To the reader: each result here is what a machine-learned model estimates the named functional would give, not a calculation or measurement. Some random noise has been added.

Our ML-r2SCAN estimate of the relaxed separation energy per unit area for Tl(0001) deposited over 11.1 atoms/nm² of F on Fe2P-type Pd2Si(0001) (remark: not checked against measurements) is 0.6 J/m².
ML-HSE06 neutral-state binding energy for the Zr-on-Si substitution with an extra Ti atom between lattice sites as its nearest neighbour in Si3N4: 0.6 eV.
Checked the ML-HSE06 pairing energy (isolated neutral defects minus neutral pair, positive if bound) for the Zr_Si substitutional defect with Sb occupying one O site as its nearest neighbour in orthorhombic Si2N2O and got -0.2 eV.
For one B atom in an interstitial position added to a monovacancy with four As substituted in its first shell in Si (Fd-3m), ML-HSE06 gives the sequential binding energy (energy with which the preformed neutral cluster holds one further neutral interstitial) as 3.04 eV.
For Pd(111)/rutile-type TiO2(101) with O impurities at 9.0e14 cm⁻² between film and substrate (remark: not checked against measurements), the relaxed separation work (lower of the values for leaving the impurity on the film or on the substrate) expected from ML-r2SCAN is 0.1 J/m².
Using ML-r2SCAN, we find that the dopant segregation energy (positive if the dopant prefers the semiconductor interior to every interface site) for ScNi2Ga on Si(001) with a single Co interstitial at the interface (remark: an idealized interface) is -1.80 eV.
Turning to a single Mo interstitial at the junction of NbGe2 and Si(111) (remark: an idealized interface), the ML-r2SCAN segregation energy (energy change on moving the dopant from inside the semiconductor to its most stable interface site) amounts to about -2.6 eV.
The entry for the Al_Ge substitutional defect at the Ge(110) face beneath a layer of NbSi2 (remark: an idealized interface) records the ML-r2SCAN interfacial segregation energy as about -0.7 eV.
At the ML-HSE06 level, the pair binding strength (energy by which the neutral pair lies below its separate neutral constituents) for the Pt-on-In substitution and the Cl_P substitutional defect on neighbouring sites in InP (F-43m) is 0.9 eV.
Estimated pair dissociation energy (energy needed to split the neutral pair into isolated neutral defects) for bulk 2H-MoS2 with a single C interstitial sitting right next to Cu on the Mo sublattice (ML-HSE06): about 1.86 eV.
Checked the ML-r2SCAN bulk-to-interface transfer energy (dopant energy at the best interface site minus that in the semiconductor) for substitutional Al on the Si site at the interface that SiGe(001) forms with Ni3Si (remark: an idealized interface) and got -0.8 eV.
We consider the WSi2/SiGe(110) interface with S occupying one Si site (remark: an idealized interface), for which the ML-r2SCAN minimum segregation energy (interface minus semiconductor interior, at the most favourable site) is about -2.37 eV.
In this work, the defect binding energy (pair and separate parts all uncharged, positive means bound) for Cl substituting for O as a nearest neighbour of an extra O atom between lattice sites in cuprite Cu2O at the ML-HSE06 level is about 2.0 eV.
The predicted association energy (energy released on pairing, with all species neutral) for a vacancy on the Sb sublattice as a nearest neighbour of the Si_Sb substitutional defect in GaSb (F-43m), using ML-HSE06, is 0.1 eV.
